Learned estimates of DFT results for materials that may not exist (not simulated directly).

[ML-RPBE] B12 Ti1 (space group Fm-3m, No. 225), (110)-oriented surface: DFT (RPBE) adsorption energy for N* = -0.8 eV